Estimates, from a fitted model

For each compound: ML-estimated band-gap energy [eV]; ML-estimated formation enthalpy [eV per atom]; ML-estimated volume per atom [Å³]; ML-estimated Debye temperature Θ_D [K]; ML-estimated thermal conductivity k [W/(cm K)]
OTe (P63/mmc) = 2.14 -0.81 18.7 219 0.043
KInS2O6 = 4.82 -1.69 15.3 279 0.020
Nd4S3O4 = 2.65 -3.13 18.6 323 0.033
Cs2GeBi6Se11 = 0.56 -0.51 31 148 0.0037
Cd3Sb1.63Bi0.37 = 0.08 -0.06 28 139 0.0069
BaCaAl4O7.2S0.8 = 5.14 -3.30 15.3 459 0.025
Ca2AsBr = 2.43 -1.81 28 278 0.025
Ag0.084Cu0.336Bi2Se3 = 0.64 -0.32 28 158 0.0061